| Formula | Space group | Functional | Result |
|---|---|---|---|
| hexagonal intermetallic YRhPb | P6̄2m, hexagonal | ML-DFT-r2SCAN | elastic constant C33 125 GPa |
| orthorhombic intermetallic NbPt₂Mn | Pmmn, orthorhombic | ML-DFT-r2SCAN | bulk modulus 212 GPa |
| triclinic Ca₂Mg₂Cd₂AsPN₂ | P1, triclinic | ML-DFT-r2SCAN | highest longitudinal-optic (LO) polar mode frequency 583 cm-1 |
| tetragonal neodymium magnesium silicide (NdMgSi) | I4/mmm, tetragonal | ML-DFT-r2SCAN | L* value 73.4 |